These calculated values have been blurred a little, so none is exact

With approximate HSE06, we obtain for substitutional Y on the Hf site next to substitutional Y on the Hf site in monoclinic HfO$_{2}$ (remark: the host may rearrange around Y_Hf–Y_Hf(+1)) a (1+/0) level relative to the valence band maximum of 0.38 eV.